Properties predicted by machine learning for possibly hypothetical materials (not simulated directly).

63.2SrO·17Ta2O5·19.9SiO2 glass; ML-r2SCAN (remark: a learned potential made the glass); formation energy per atom (ΔEf) -3.2 eV atom⁻¹
amorphous As41Al36Sc19Y4 oxynitride with 16% N; ML-r2SCAN (remark: a learned potential made the glass); formation energy per atom (ΔEf) -2.5 eV atom⁻¹
58.4SiO2·14.9La2O3·9.3Ta2O5·17.4TiO2 glass; ML-r2SCAN (remark: a learned potential made the glass); formation energy per atom (ΔEf) -3.2 eV atom⁻¹
Ge20As15Te65 glass; ML-r2SCAN+D3 (remark: a learned potential made the glass); formation energy per atom (ΔEf) 0.1 eV atom⁻¹
Si0.91Sc0.09O1.812N0.095 glass; ML-r2SCAN (remark: a learned potential made the glass); formation energy per atom (ΔEf) -2.9 eV atom⁻¹
amorphous S44Al32La24 oxynitride with 20% N; ML-r2SCAN (remark: a learned potential made the glass); formation energy per atom (ΔEf) -2.6 eV atom⁻¹
amorphous As40Ga11Te40S9; ML-r2SCAN+D3 (remark: a learned potential made the glass); formation energy per atom (ΔEf) 0.0 eV atom⁻¹
Si0.87Y0.13O1.739N0.131 glass; ML-r2SCAN (remark: a learned potential made the glass); formation energy per atom (ΔEf) -2.8 eV atom⁻¹